1. TlAsS4(001) (#88): ML-r2SCAN+rVV10 VBM depth below vacuum 6.18 eV
2. K6O5(131) (#12): ML-r2SCAN+rVV10 VBM depth below vacuum 1.91 eV
3. SOTe2(010) (#29): ML-r2SCAN+rVV10 VBM depth below vacuum 5.28 eV
4. Ba2Nb2O7(110) (#227): ML-r2SCAN VBM depth below vacuum 4.49 eV
5. NdTm3SnPd2S10(110) (#11): ML-r2SCAN (remark: 4f levels left out) VBM depth below vacuum 5.42 eV
6. cesium cadmium orthophosphate(001) (#4): ML-r2SCAN+U VBM depth below vacuum 5.37 eV
7. As2Te2O (R-3m), (0001) surface: ML-r2SCAN+rVV10 VBM depth below vacuum 5.00 eV
8. magnesium dimolybdate(001) (#4): ML-r2SCAN VBM depth below vacuum 8.74 eV
9. ZnAlAsS(010) (#31): ML-r2SCAN VBM depth below vacuum 5.39 eV
10. SrMgP2O7 (P21/c), (10-1) surface: ML-r2SCAN VBM depth below vacuum 6.83 eV
11. Ca2CdO2I2(011) (#14): ML-r2SCAN+rVV10 VBM depth below vacuum 5.77 eV
12. Mg3WN4 (Pmn21), (010) surface: ML-r2SCAN VBM depth below vacuum 4.98 eV
13. NaFeI4(011) (#14): ML-r2SCAN+rVV10 VBM depth below vacuum 6.45 eV
14. TlCoNpS3(130) (#63): ML-r2SCAN VBM depth below vacuum 4.39 eV
15. LiIn2Al3S8(11-20) (#160): ML-r2SCAN VBM depth below vacuum 6.35 eV
16. LaGa2P3(01-12) (#156): ML-r2SCAN+rVV10 VBM depth below vacuum 4.31 eV